Formula; Space group; Theory; Energy of formation [eV per atom]
C₂₁H₁₅BrO; Cc; ML-HSE06; 0.00
F₅K₂O₂V; Cc; ML-r2SCAN+rVV10; -2.70